Estimates, from a fitted model

Columns: ML-estimated C11 [GPa]; ML-estimated formation enthalpy [eV/atom]; ML-estimated bulk modulus B [GPa]; ML-estimated melting temperature [kelvin]; ML-estimated maximum zone-centre phonon frequency [cm⁻¹]
V0.23Nb0.77 (Im-3m), 230, -0.02, 158, 2194, 242
LiNbS₃ (lithium niobium sulfide), 73, -1.17, 51, 1133, 446
YbGa₃ intermetallic, 123, -0.47, 70, 1070, 216
Si₀.₈₈Sn₀.₁₂ (No. 227), 140, -0.01, 88, 1357, 508
LaSbO₄ (No. 88), 189, -2.68, 120, 2048, 727
Nb₃.₁₇Pt₀.₈₃ intermetallic, 350, -0.33, 230, 2131, 266
GaCr₂ intermetallic, 278, -0.06, 156, 1546, 282
KCl₀.₆₁Br₀.₃₉, 38.1, -2.18, 17.4, 977, 155
Zr(MoS4)2, 59, -0.79, 25.5, 1066, 535
Al₀.₇₉₂Sn₀.₀₀₈Co₆.₃₂W₀.₈₈ intermetallic, 279, -0.09, 208, 1546, 311
Ba₀.₈Sr₀.₂ClF, 77, -3.63, 46.2, 1249, 307
Fe₃GeO₈Sc₂, 250, -2.47, 165, 1751, 745
Nd₀.₁Ce₀.₉O₂ (neodymium cerium oxide), 369, -3.79, 198, 2717, 522
Hf0.5Ta0.5C0.97, 599, -0.99, 296, 4044, 644
Y12Pt6Pb, 115, -1.00, 83, 1779, 186
BaLiBr3, 45.5, -2.30, 27.2, 895, 198
BaCr₂SiO₉, 104, -2.35, 48.0, 1145, 1049
Co₃Al₂Ge₃O₁₂, 285, -2.18, 185, 1779, 859
CuGa₄ intermetallic, 115, -0.09, 76, 494, 245
Rb₂PtBr₆ (rubidium platinum bromide), 20.5, -1.19, 13.9, 797, 238
Ta2.97Ge1.03, 329, -0.24, 200, 2447, 206
Cs3DyF6, 50.1, -3.52, 27.2, 1166, 410
Cu3Fe2Ti3O12, 250, -2.16, 151, 1579, 761
Zn₀.₇₄Fe₀.₁₈Mg₀.₀₇₂Ni₀.₀₀₈Al₂O₄, 289, -3.06, 212, 2023, 805